Machine-learning estimates, not calculations

NbIr3(111) (Pm-3m)/ZrIr3(111) (Pm-3m) interface; ML-predicted r2SCAN+rVV10; work of separation per unit area 6.25 J/m2
Nb5B6(010) (Cmmm)/MoS2(0001) (P6_3/mmc) interface; ML-predicted r2SCAN+rVV10 (remark: this method failed a lab check: work of separation); work of separation per unit area 1.78 J/m2
Ca3PN(110) (Pm-3m)/Na4OI2(001) (I4/mmm) interface; ML-predicted r2SCAN+rVV10; work of separation per unit area 0.23 J/m2
Ti2GaC(0001) (P6_3/mmc)/Re(10-11) (P6_3/mmc) interface; ML-predicted r2SCAN+rVV10; work of separation per unit area 5.75 J/m2
Cmcm ZrSi2(021) on Cmcm Hf3AlN(001); ML-predicted r2SCAN+rVV10; work of separation per unit area 2.98 J/m2
VN(100) (Fm-3m)/YSb(100) (Fm-3m) interface; ML-predicted r2SCAN+rVV10; work of separation per unit area 1.06 J/m2
P42/mnm RuO2(100) on P63/mcm Ti5Si3(10-10); ML-predicted r2SCAN+rVV10; work of separation per unit area 5.72 J/m2
BiGaO3(001) (Pcca)/BaSiN2(010) (Cmce) interface; ML-predicted r2SCAN+rVV10; work of separation per unit area 0.59 J/m2
P63/mmc Cr2AlC(0001) on Pnma ScAlO3(110); ML-predicted r2SCAN+rVV10 (remark: this method failed a lab check: work of separation); work of separation per unit area 2.02 J/m2
Rh(001) on Zr-ended CaZrO3(010) (orthorhombic perovskite structure); ML-predicted r2SCAN+rVV10 (remark: this method failed a lab check: a work of adhesion's change between two substrates); interface separation energy 1.79 J/m2
Im-3m W(100) on I-42m V3S(110); ML-predicted r2SCAN+rVV10; work of separation per unit area 6.01 J/m2
Ir(111) (Fm-3m)/AuSn4(001) (Ccce) interface; ML-predicted r2SCAN+rVV10; work of separation per unit area 2.48 J/m2
Sb(0001) (R-3m)/Ag4SiO4(101) (P4_2/n) interface; ML-predicted r2SCAN+rVV10 (remark: this method failed a lab check: work of separation); work of separation per unit area 0.99 J/m2
Al(111) (Fm-3m)/ZrO2(111) (Fm-3m) interface; ML-predicted r2SCAN+rVV10 (remark: this method failed a lab check: work of separation); work of separation per unit area 1.03 J/m2
YbSi2(10-11) (P6/mmm)/CdBr2(0001) (P6_3mc) [4H polytype] interface; ML-predicted r2SCAN+rVV10 (remark: this method failed a lab check: work of separation); work of separation per unit area 0.35 J/m2
MoSi2(110) (I4/mmm)/Ru5Si3(110) (Pbam) interface; ML-predicted r2SCAN+rVV10; work of separation per unit area 4.68 J/m2
TiAlN2(001) (P4/mmm) [rock salt (100)]/V5Si3(100) (I4/mcm) interface; ML-predicted r2SCAN+rVV10; work of separation per unit area 3.37 J/m2
Sr2NI(10-14) (R-3m)/BaAgP(0001) (P6_3/mmc) interface; ML-predicted r2SCAN+rVV10; work of separation per unit area 0.48 J/m2
Al(001) on top of ε-TaN-type TaN(10−11); ML-predicted r2SCAN+rVV10 (remark: this method has passed no lab check, and failed one on pairs that react); interface separation energy 2.64 J/m2
P6/mmm TaB2(10-12) on F-43m CuI(100); ML-predicted r2SCAN+rVV10 (remark: this method failed a lab check: work of separation); work of separation per unit area 1.51 J/m2
Cmcm V2B3(111) on P-3m1 Li2CeP2(0001); ML-predicted r2SCAN+rVV10 (remark: this method failed a lab check: work of separation); work of separation per unit area 1.57 J/m2
Cu3Au(100) (Pm-3m)/Zr5Te4(110) (I4/m) interface; ML-predicted r2SCAN+rVV10; work of separation per unit area 1.66 J/m2
TiAl(101) on TaSi2(10−11) (C40 structure); ML-predicted r2SCAN+rVV10 (remark: this method has passed no lab check, and failed one on pairs that react); interface separation energy 3.38 J/m2
F-43m TiNiSn(110) on P42/mnm MgF2(110); ML-predicted r2SCAN+rVV10; work of separation per unit area 0.63 J/m2